Approximate values: calculated results with some random noise added.

The short answer is that the approximate r²SCAN partition energy ΔE_part (Si₀.₇₅Ge₀.₂₅ − Si) for bismuth substituted for germanium or silicon at the interface of Si₀.₇₅Ge₀.₂₅ grown on Si(001) (1.69 × 10¹⁴ atoms per square centimeter) (remark: the alloy is an ordered stand-in) is 0.0 eV.
Here the energy of segregation from the bulk for substitutional Al on Si site 1 (1 Ge and 3 Si neighbors) in layer 4 of the a-Ti₀.₅₀(Si,Ge)0.50/Si₀.₅Ge₀.₅ interface (sample 3) is given by approximate HSE06 + SOC as about -0.28 eV.
Density functional theory with approximate r2SCAN+rVV10 with HSE06 band edges puts the conduction band lineup (GaSe measured from Mo₀.₅W₀.₅Se₂) for GaSe on Mo0.5W0.5Se2 at 0.5 eV.
According to approximate r²SCAN, the interfacial segregation energy relative to bulk AlAs for Te_As at the AlAs/GaAs(001) interface (0.78 × 10¹⁴ atoms per square centimeter) equals about -0.09 eV.
In the approximate r²SCAN description of Si on C's site next to interstitial F in 4H-SiC (P63mc), the metastable transition level ε(0/-1) measured from the VBM is about 0.94 eV.
Here the solute-vacancy binding energy (positive when binding is favorable) for diffusion of the Cr_Al-V_Al complex in aluminum (Al) (remark: The lowest form has the vacancy as far from the guest as the definition allows, so they may repel, and be kept together only by the definition) is given by approximate r²SCAN as about 0.1 eV.
With the approximate HSE functional, the pairing energy for neutral pair from neutral constituents (isolated defects minus complex) for Zn on Cu's site next to Zn on Cu's site in Cu2O (Pn-3m) works out to about 0.7 eV.
Approximate HSE predicts the transition level ε(0/-1) measured down from the CBM for a Na-for-Sr substitution next to a Mg-for-Ti substitution in antiferrodistortive strontium titanium oxide (remark: sensitive to the host's soft mode; the perfect host can distort, which the reference lacks; the host may rearrange around Mg_Ti–Na_Sr(0); the host may rearrange around Mg_Ti–Na_Sr(-1)) to be about 2.58 eV.
For the arsenic interstitial at site 3 (3 Ti, 2 Ge and 2 Si neighbours) in an amorphous Ti₀.₅₀(Si,Ge)0.50 contact layer on Si₀.₅Ge₀.₅ (sample 17), we find the approximate r2SCAN (VASP, relaxed, k points: 4) energy of segregation from the bulk to be -0.62 eV.
In the case of Mg in place of Ga or In at the interface of In0.5Ga0.5P on GaAs(001) (0.78×10¹⁴ per cm²), the interfacial segregation energy relative to bulk In₀.₅Ga₀.₅P from approximate r²SCAN is -0.1 eV.
When AgScSe₂(10-10) with a NiSi(011) overlayer (remark: this method failed a lab check: a barrier's change between two metals on one substrate) is treated with approximate r2SCAN+rVV10 with HSE06 band edges, the electron barrier height is 1.0 eV.
In the case of an O vacancy next to a Ti-for-Hf substitution in polar orthorhombic hafnium dioxide (No. 29), the transition level ε(-1/-2) measured from the VBM from approximate PBE0 is 5.07 eV.
We consider substitutional B on Ge or Si sites at the Ge/Si(110) interface (1.59 × 10¹⁴ atoms per square centimeter), for which the approximate HSE E_seg (from bulk Ge) is about 0.06 eV.
For reference, the approximate r²SCAN E_seg,min for platinum in titanium at 750 K is -0.33 eV.
System: the CdTe₀.₂₅Se₀.₇₅/MgTe₀.₅₆₂₅S₀.₄₃₇₅ heterojunction on a (001) CdS₀.₅Te₀.₅ substrate; functional: approximate HSE06 + SOC; valence band lineup (CdSe₀.₇₅Te₀.₂₅ measured from MgS₀.₄₃₇₅Te₀.₅₆₂₅): 0.41 eV.
